{"compound": "K2TiNb6O18", "space_group": "No. 148", "method": "ML-HSE06", "ion-clamped dielectric constant": 4.82}
{"compound": "NbTi4Na3O12", "space_group": "No. 44", "method": "ML-r2SCAN", "electronic dielectric permittivity ε_el (r2SCAN meta-GGA)": 5.10}
{"compound": "ScLa2SbO7", "space_group": "No. 74", "method": "ML-r2SCAN", "ion-clamped dielectric constant": 4.21}
{"compound": "GaRbSe3", "space_group": "No. 12", "method": "ML-HSE06, on the structure from r2SCAN+rVV10", "high-frequency dielectric constant (HSE06)": 4.89}